Surrogate-model predictions

1. baddeleyite (ZrO2), complex of an Al atom occupying a Zr site and Te substituting for O: ML-HSE06 binding energy with the Fermi level at the host's own trapped hole's level 3.15 eV
2. GaN, K substituting Ga and migrating via a Ga vacancy, q = -5, wurtzite: estimated r2SCAN migration energy 2.47 eV
3. HfO2 (space group Pca21), extra Na atom between lattice sites directly beside S at a site normally held by O: ML-HSE06 (remark: shallow levels aren't counted) +7/+5 level, VBM-referenced 0.7 eV
4. monoclinic Ga2O3, first-neighbour pair formed by the Sc_Ga substitutional defect and a single Cl interstitial: ML-HSE06 complex binding energy, Sc_Ga(0) + Cl_i(0) → Sc_Ga–Cl_i(0) 0.37 eV